{"compound": "Nb3Ge on top of c-BN(110)", "method": "ML-r2SCAN with HSE06 band edges", "remark": "this method failed a lab check", "E_c − E_F at the interface [eV]": 2.99}
{"compound": "LaIn2H2", "space_group": "P-3m1", "system": "(01-11)-oriented surface", "method": "ML-r²SCAN", "vacuum work function [eV]": 3.66}
{"compound": "Sr2BeNbO6", "space_group": "Fm-3m", "system": "(111)-oriented surface", "method": "ML-r²SCAN", "surface energy σ [J/m^2]": 1.05}
{"compound": "BaAc4TeC15", "space_group": "I-43d", "system": "(100)-oriented surface, from the bulk band edges", "method": "ML-HSE06", "ionization potential (IP) [eV]": 4.17}